Within ML-r2SCAN+rVV10, BaLaCrS4 (P21/m) is found to have a transverse sound speed of 2.4 km/s.
Mn1 Pb1 Y1 (Pnma) was studied in ML-DFT (r2SCAN), where its interband ε2 (1 eV) equals 25.
Ag1 Ga5 Sc4 (P4/m) was studied in ML-DFT (r2SCAN), where its absorption of a small sphere in water (700 to 1350 nm) equals 5.4 μm²/μm³.
Within ML-DFT (r2SCAN), Mg4PtMn12 (P4/mmm) is found to have an elastic constant (C11) of 116 GPa.
Within ML-DFT (r2SCAN), Ag3 Cr2 Nb8 Si3 (P63/mmc) is found to have a lowest plasma frequency of 1.7 eV.
Ni3 S4 (R-3m) was studied in ML-r2SCAN+rVV10, where its Debye temperature equals 388 K.
Within ML-DFT (r2SCAN), La3 Mg1 Y1 (C2/m) is found to have a sunlight absorbed by an opaque piece of 33 %.
Within ML-DFT (r2SCAN), Ca3 Ga3 Y1 (C2/m) is found to have a permittivity at 633 nm (ε1) of -5.